## MgTiFe$_{4}$ in F$\bar{4}$3m, #216
ML-DFT (r2SCAN) results
rms band velocity at the Fermi level: 3.11 ×10⁵ m/s

## ScAu$_{11}$Si in C2/m, #12
ML-DFT (r2SCAN) results
rms band velocity at the Fermi level: 6.75 ×10⁵ m/s